trigonal BrCs$_3$I$_2$ [No. 164] / ML-r²SCAN+rVV10 shifted to the HSE06 gap / birefringence at long wavelengths 0.0030
Zn3CrO2F6 [Imm2] / ML-r²SCAN+U+rVV10 shifted to the HSE06 gap / birefringence at long wavelengths 0.28
orthorhombic LaO$_2$ScSe [No. 63] / ML-r²SCAN shifted to the HSE06 gap / birefringence at long wavelengths 0.139
orthorhombic CuPaS$_5$Sn$_2$ [No. 36] / ML-r²SCAN shifted to the HSE06 gap with spin–orbit coupling / birefringence at long wavelengths 0.32
monoclinic Li$_2$O$_6$TeZn$_2$ [No. 12] / ML-r²SCAN shifted to the HSE06 gap / birefringence at long wavelengths 0.059
GaNpBr4 [P21/c] / ML-r²SCAN+rVV10 shifted to the HSE06 gap / birefringence at long wavelengths 0.068
trigonal Br$_6$CdRbSb [No. 143] / ML-r²SCAN+rVV10 shifted to the HSE06 gap / birefringence at long wavelengths 0.050
monoclinic FeLiSSe [No. 9] / ML-r²SCAN shifted to the HSE06 gap / birefringence at long wavelengths 0.176
monoclinic AgCsKO$_9$Pb$_3$Rb$_3$ [No. 5] / ML-r²SCAN shifted to the HSE06 gap / birefringence at long wavelengths 0.109
tetragonal silver bismuth tungstate [No. 82] / ML-r²SCAN shifted to the HSE06 gap / birefringence at long wavelengths 0.065
CsGdNiO3 [Cmcm] / ML-r²SCAN+U shifted to the HSE06 gap / birefringence at long wavelengths 0.132
monoclinic La$_2$O$_6$Rb$_3$Tl [No. 12] / ML-r²SCAN shifted to the HSE06 gap / birefringence at long wavelengths 0.097
rhombohedral CP$_4$S$_{42}$Si$_{15}$ [No. 146] / ML-r²SCAN shifted to the HSE06 gap / birefringence at long wavelengths 0.092
monoclinic O$_{12}$Si$_4$Sr$_2$Zr [No. 11] / ML-r²SCAN shifted to the HSE06 gap / birefringence at long wavelengths 0.0205
monoclinic sodamide [No. 11] / ML-r²SCAN+rVV10 shifted to the HSE06 gap / birefringence at long wavelengths 0.065
triclinic BiNbNiO$_5$ [No. 2] / ML-r²SCAN+U shifted to the HSE06 gap / birefringence at long wavelengths 0.076
triclinic FO$_4$SeY [No. 2] / ML-r²SCAN shifted to the HSE06 gap / birefringence at long wavelengths 0.052
RaAc2NpO8 [P2/m] / ML-r²SCAN shifted to the HSE06 gap / birefringence at long wavelengths 0.145
monoclinic GeHfLi$_2$S$_4$ [No. 8] / ML-r²SCAN shifted to the HSE06 gap / birefringence at long wavelengths 0.37
tetragonal Ag$_2$BeSe$_4$Si [No. 82] / ML-r²SCAN+rVV10 shifted to the HSE06 gap / birefringence at long wavelengths 0.065
monoclinic Al$_2$O$_7$Te$_2$ [No. 15] / ML-r²SCAN shifted to the HSE06 gap / birefringence at long wavelengths 0.149
Tb3Si2O8Cl [C2/c] / ML-r²SCAN shifted to the HSE06 gap / birefringence at long wavelengths 0.0263
orthorhombic NGO / ML-r²SCAN shifted to the HSE06 gap / birefringence at long wavelengths 0.030
monoclinic Ag$_2$Br$_2$Cl$_2$F$_2$Pu [No. 11] / ML-r²SCAN+rVV10 shifted to the HSE06 gap / birefringence at long wavelengths 0.32
orthorhombic La$_4$O$_4$S$_3$ [No. 38] / ML-r²SCAN shifted to the HSE06 gap / birefringence at long wavelengths 0.30
orthorhombic Li$_2$MgSe$_4$Sn [No. 44] / ML-r²SCAN shifted to the HSE06 gap / birefringence at long wavelengths 0.046
orthorhombic Ba$_2$CsGa$_5$S$_3$Se$_8$ [No. 66] / ML-r²SCAN+rVV10 shifted to the HSE06 gap / birefringence at long wavelengths 0.126
monoclinic BaS$_7$Sc$_4$ [No. 8] / ML-r²SCAN shifted to the HSE06 gap / birefringence at long wavelengths 0.071
tetragonal Er$_3$In$_4$P$_3$S$_9$Se$_9$ [No. 115] / ML-r²SCAN+rVV10 shifted to the HSE06 gap / birefringence at long wavelengths 0.042
monoclinic F$_8$VZn$_2$ [No. 12] / ML-r²SCAN+U shifted to the HSE06 gap / birefringence at long wavelengths 0.079
monoclinic Bi$_2$K$_3$Te$_6$Y [No. 12] / ML-r²SCAN+rVV10 shifted to the HSE06 gap / birefringence at long wavelengths 0.34
LiRbF₅ [C2/c] / ML-r²SCAN shifted to the HSE06 gap / birefringence at long wavelengths 0.78